Properties predicted by machine learning (not first-principles results).

Calculations on Cmc21 K2Se3(110) on Pnma GeS(100) with ML-r²SCAN+rVV10 (remark: this method failed a lab check) yield a work of separation W_sep of 0.28 J/m2.

With ML-HSE, we obtain for F22 O6 Pb9 S2 (space group No. 143) an estimated energy gap of 5.90 eV.

With ML-DD-RSH-CAM, we obtain for Si replacing Ga (Si_Ga) in indium gallium sulfide InGaS3 (space group No. 36) (remark: further charges may be stable) a (+/0) donor level above the valence band of 3.14 eV.

With ML-r²SCAN+rVV10 with HSE06 band edges, we obtain for trigonal Ag2F(10-10) on a cubic GeTe(111) substrate (remark: this method failed a lab check) an electron Schottky barrier of 0.46 eV.

With ML-r²SCAN, we obtain for an intermetallic MgRh2Pt2(105) slab (space group No. 139) a specific surface energy of 1.76 J/m2.

With ML-r²SCAN, we obtain for Ga1 In2 La13 Pd1 Y4 (space group No. 15) an E_f of -0.27 eV atom⁻¹.

With an ML model of a learned potential, we obtain for amorphous Si62Y29Sr9 oxynitride with 26% N a density of 3.61 g/cm^3.

Calculations on a-La76C12O5H7 (ρ = 2.481 g/cm³) with ML-r²SCAN (remark: a learned potential made the glass) yield an ε(0) of 17.9.

Calculations on Al3Sc(111) on Ta-ended TaN(10−11) (tungsten carbide structure) with ML-r²SCAN+rVV10 (remark: this method failed a lab check) yield a work of separation W_sep of 3.25 J/m2.

Calculations on R-3m Ti5Al2C3(0001) on P42/mnm TiO2(100) with ML-r²SCAN+rVV10 with HSE06 band edges (remark: this method failed a lab check) yield an electron Schottky barrier of 0.46 eV.

Calculations on magnesium molybdate (MgMoO4) (space group No. 5) with ML-r²SCANh (remark: without LO-TO splitting) yield a highest Γ-point phonon frequency of 977 cm^-1.

Calculations on a-Fe35Ba20Si45 with ML-r²SCAN+rVV10 (remark: a learned potential made the glass) yield a density of 4.74 g/cm^3.

With ML-r²SCAN, we obtain for an intermetallic HoNiGa(001) slab (space group No. 62) an E_ads(H) from r2SCAN of -0.70 eV.

Calculations on intermetallic Mn2Pd3Ga2 (space group No. 12) with ML-r²SCAN yield an estimated energy gap of 0.00 eV.

With ML-r²SCAN with HSE06 band edges, we obtain for CdZnTe2(110) covered by WN (remark: this method failed a lab check) an electron Schottky barrier of 0.46 eV.

With an ML model of a dielectric-dependent hybrid with spin–orbit coupling, we obtain for the β-Al0.75In0.5Ga0.75O3/β-(Al0.125Ga0.875)2O3 heterojunction grown on β-Al0.75Ga1.25O3(−201) (remark: this method failed a lab check) an E_v(β-Al0.75In0.5Ga0.75O3) - E_v(β-Al0.25Ga1.75O3) of 0.38 eV.